# Values estimated by a neural network for materials that may not exist (not first-principles results)

At the ML-r2SCAN level, rhombohedral Ag1 Au1 Ba1 Zn1 (space group R3m) shows a worst-axis resistivity scaling figure of merit ρ_0 × λ of 34.9 ×10⁻¹⁶ Ω m².
According to ML-r²SCAN+rVV10, tetragonal Be3 Mg1 Te4 (space group I4̄2m) has a mean sound speed of 2.83 km s⁻¹.
At the ML-r²SCAN+rVV10 level, rhombohedral Al2 Au3 Ho3 Te6 V6 (space group R3̄m) shows a worst-axis resistivity scaling figure of merit ρ_0 × λ of 217 ×10⁻¹⁶ Ω m².
At the ML-r2SCAN level, orthorhombic Au5 Sn2 Sr1 (space group Immm) shows a localized surface plasmon resonance quality factor −ε_1/ε_2 at 633 nm of 0.45.
At the ML-r²SCAN+rVV10 level, AgScO₂ (011̄2) [R3̄m] grown on In (001) [I4/mmm] shows a shortest nearest-neighbor distance across the interface of 2.22 Å.
According to ML-r²SCAN+rVV10 with HSE06 band edges, carbon replacing nitrogen in hexagonal Ba3 N1 Sb1 (space group P6₃/mmc) (at the allowed chemical potentials that minimize its formation energy) (remark: further charges may be stable) has an E_f(q = +1, E_F = E_VBM) of 1.25 eV.
According to ML-r2SCAN, orthorhombic B8 Ga1 In7 Mn7 V1 (space group Pmm2) has an absolute value of the spin polarization at E_F of 1.0 %.
According to ML-r²SCAN+rVV10, Rb2BeCl4 (space group R3m) has a ρ of 2.76 g/cc.
According to ML-r2SCAN, triclinic Al1 Ge3 Li4 Se8 (space group P1) has a maximum energy harvesting figure of merit of 0.43 GPa.
According to ML-r²SCAN+rVV10, monoclinic Cu1 Rh1 S4 (space group P2/m) has a reflectance at a wavelength of 650 nm of 36.1 %.
At the ML-r2SCAN level, orthorhombic Au6 Ca1 Mg6 (space group Immm) shows a L* (CIELAB colour) of 91.5.
At the ML-r2SCAN level, Y4Zn3GaPtRh5 (space group R-3m) shows an Im ε_inter at ħω = 2 eV of 19.7.
According to ML-r2SCAN, Ba2HfFe3S9 (space group P3m1) has a spin polarization P of the electric current of 25 %.
At the ML-r2SCAN level, tetragonal Au1 Nb2 Ta3 (space group P4/mmm) shows a solar absorptance of an opaque sample of 34.8 %.
At the ML-HSEsol level, monoclinic Hf3 Lu8 Se18 (space group C2) shows an estimated lowest direct bandgap of 2.05 eV.
According to ML-r2SCAN, cubic Hf1 Mn2 Si1 (space group Fm3̄m) has a Poisson's ratio of 0.282.
According to ML-r²SCAN shifted to the HSE06 gap, monoclinic Co3 Na1 S5 (space group C2/m) has an estimated energy difference ΔE (absorption onset minus band gap) of 0.395 eV.
According to ML-r²SCAN+rVV10, K5NaCl6 (space group C2/m) has a minimum lattice contribution to the thermal conductivity of 0.539 W/m-K.
According to ML-HSE06 + SOC, the GaP/InGaP (In fraction 0.4375) heterojunction, pseudomorphic on In₀.₂₅Al₀.₇₅P(001) has an estimated band gap of In₀.₄₃₇₅Ga₀.₅₆₂₅P of 2.07 eV.
According to ML-HSE06+D3, tetragonal As4 Cd1 Ga2 Sn1 (space group I4̄2m) has a V/N of 24.2 Å³ per atom.
At the ML-r2SCAN level, orthorhombic Cs2 S2 Se1 (space group Cmc2₁) shows a r²SCAN energy gap without spin-orbit interaction of 1.42 eV.
According to ML-r²SCAN+U, Zn3Ta2O7 (space group Cmc21) has a hole effective mass along the c axis of 1.39 mₑ.
At the ML-r2SCAN level, strontium vanadate fluorapatite (Sr₅V₃O₁₂F) shows a ∂E_g/∂p of 11 meV/GPa.
According to ML-r2SCAN, triclinic Ir3 La1 Si2 (space group P1̄) has a C33 of 318 GPa.
At the ML-r²SCAN+rVV10 level, monoclinic Cl10 H30 N10 Re1 Ru2 (space group C2/m) shows a largest local spin moment inside an integration sphere of 1.57 μ_B.
At the ML-r2SCAN level, La2Al5Ge3 (space group P4mm) shows a V/N of 20.8 Å³ per atom.
According to ML-r²SCAN+U shifted to the HSE06 gap, monoclinic Bi8 Co3 Fe1 La4 O24 (space group P2₁/c) has an estimated energy difference ΔE (absorption onset minus band gap) of 0.225 eV.
According to ML-r²SCAN+rVV10 shifted to the HSE06 gap, monoclinic Ba2 P4 Ra3 (space group P2₁/c) has a direct absorption edge (α = 10 μm⁻¹) of 2.10 eV.
According to ML-r2SCAN, triclinic Ag1 Ba1 Ca2 (space group P1̄) has an Im ε_inter at ħω = 0.5 eV of 72.
According to ML-r2SCAN, Mg6Ge2In (space group Immm) has a density of states at the Fermi energy of 0.248 per eV per atom.
According to ML-r²SCAN+rVV10, P63/mmc Mg(10-10) on P63/mmc Ti3Al(10-10) has a shortest nearest-neighbor distance across the interface of 2.72 Å.
According to ML-r2SCAN, K2CO3 (space group C2/c) has a binding energy of the electron polaron of 178 meV.